Properties predicted by machine learning for real and hypothetical materials (not simulated directly)

Rb2BaBeH6 [P-3m1, trigonal] by ML-r2SCAN meta-GGA → hole mass 1.38 m_e
Cs2SnAsH [P21/m, monoclinic] by ML-r2SCAN+rVV10 → hole mass 0.75 m_e
NaYMgWO6 [Pc, monoclinic] by ML-r2SCAN meta-GGA → hole mass 7.8 m_e
Sn12H16N2O4S2 [P21] by ML-r2SCAN+rVV10 → hole mass 1.39 m_e
C6H2O2N2Cl2 [P-1] by ML-r2SCAN+rVV10 → hole mass 4.0 m_e
Al9La7O24 [P-1] by ML-r2SCAN+U → hole mass 4.6 m_e
YNiNpO6 [R-3m] by ML-r2SCAN+U → hole mass 3.4 m_e
Bi3InTe6 [Cmc21, orthorhombic] by ML-r2SCAN+rVV10 → hole mass 0.59 m_e
GaSi2Sb [P21/c] by ML-r2SCAN+rVV10 → hole mass 0.292 m_e
TlPXe2N2F16 [P-1, triclinic] by ML-r2SCAN+rVV10 → hole mass 13.2 m_e
Ni2MoO4 [Fddd, orthorhombic] by ML-r2SCAN meta-GGA → hole mass 3.5 m_e
AsPH14C6O10 [P21/c, monoclinic] by ML-r2SCAN, averaged at 300 K, over all directions → mean hole mass 12.7 mₑ
HfGe11S24 [P2, monoclinic] by ML-HSE06 with spin-orbit coupling where it matters, averaged at 300 K, over all directions → mean hole mass in HSE06 2.65 mₑ
Pb3Bi2Te6 [Pmmm, orthorhombic] by ML-r2SCAN+rVV10 → hole mass 0.242 m_e
Rb2FrInCl6 [Fm-3m, cubic] by ML-r2SCAN meta-GGA → hole mass 2.57 m_e
CaSO4 [Pna21] by ML-r2SCAN meta-GGA → hole mass 9.3 m_e